Surrogate-model predictions

2H-WSe2, 1NN complex of a vacancy on the W sublattice with Mn at an interstitial site by ML-estimated HSE06 → fixed-charge binding energy (q = 0) 3.19 eV
bixbyite In2O3 (Ia-3), Be on In's site next to Li on In's site by estimated HSE06 → pair binding energy (Be_In(0) + Li_In(-1) → Be_In–Li_In(-1)) 1.15 eV
zinc-blende AlAs, nearest-neighbour configuration of an extra Li atom between lattice sites and substitutional Mg on the Al site by ML-HSE06 → defect-pair binding energy for Mg_Al(-1) + Li_i(+1) → Mg_Al–Li_i(0) 0.51 eV
4H-SiC, 1NN complex of substitutional Ga on the Si site with Sn at a site normally held by C by surrogate HSE06 → stabilization energy of the pair in Ga_Si(-1) + Sn_C(0) → Ga_Si–Sn_C(-1) -0.17 eV